Surrogate-model predictions for possibly hypothetical materials (not first-principles results).

At the ML-r²SCAN+rVV10 level, a (100) slab of Mg₃WN₄ [Pmn2₁, orthorhombic] shows a predicted gap at face of 3.40 eV.
At the ML-r²SCAN+rVV10 level, a (101) slab of Gd₂S₃ (gadolinium(III) sulfide) [Pnma, orthorhombic] shows a predicted gap at face of 0.71 eV.